Rough figures, taken from calculations and perturbed at random.

Within approximate HSE06, the partitioning energy (bulk Ge minus bulk Si0.25Ge0.75) for Se in place of Ge or Si at the interface of Ge on Si0.25Ge0.75(001) (1.59×10¹⁴ per cm²) (remark: the alloy is an ordered stand-in) comes to 0.03 eV.
Note that the approximate HSE06 (VASP, unrelaxed) ΔΦ_Bn for Si-site In at the junction of amorphous Ti0.62(Si,Ge)0.38 with Si0.5Ge0.5 (sample no. 1, layer 3, site no. 1, local environment: 2 Ge, 2 Si) is 0.5 eV.
The approximate r2SCAN result for the lowest energy found at a separation of 4.53 Å relative to the nearest-neighbor pair (charge state +1) of a defect pair of O-site F and Si on the Hf site in hafnon (HfSiO4) is 0.6 eV.
The approximate r2SCAN+rVV10 with HSE06 band edges data give the n-type Schottky barrier height for TiSe2/single-layer PdSe2 (remark: this method failed a lab check: a barrier's change between two contacts, against spectra) as about 1.51 eV.
The approximate r2SCAN functional places the ΔE_m for 3D migration for Cr migration by the vacancy mechanism in Ag (Fm-3m, fcc, on Ag's site, paired with a vacancy of Ag) at about 0.69 eV.
Modelling a defect pair of In-site Hf and In-site Sn in cubic In2O3 with approximate HSE06, one finds that the pairing energy (positive = bound) for neutral pair from neutral constituents is about -0.60 eV.
Property: ΔE_m for 3D migration; system: Sc-vacancy-assisted migration of Sc-site Ti in bixbyite Sc2O3 (-2 charge state); approximate HSE06 value: about 2.79 eV.
Approximate r2SCAN+rVV10 with HSE06 band edges predicts the band offset CBM(film) − CBM(substrate) for KErTe2(0001)/InSe(0001) (P-6m2) (remark: 4f levels left out) to be about 2.43 eV.
The approximate r2SCAN data give the metastable (-/2-) CTL above the VBM for a defect pair of Hf-site Sr and the Cu interstitial in monoclinic HfO2 as about 5.08 eV.
The pairing energy (positive = bound) for neutral pair from neutral constituents for a defect pair of O-site N and Ge-site Y in α-quartz GeO2 (remark: N_O–Y_Ge can rearrange into a lower defect; Y_Ge can rearrange into a lower defect), according to approximate HSE06, is 1.01 eV.
The value we adopt for the approximate r2SCAN (VASP, relaxed) ΔΦ_Bn of silicon contacted by amorphous Ti0.33Si0.67 (sample 4) with Al in place of Si at site 2 of plane 2 (4 neighboring Si atoms) is about 0.4 eV.
[approximate HSE06] The ΔE_m for 3D migration for interstitial Co (Co_i) diffusion in zinc blende BN (+1 charge state, unpaired electrons: 2) is about 1.28 eV.
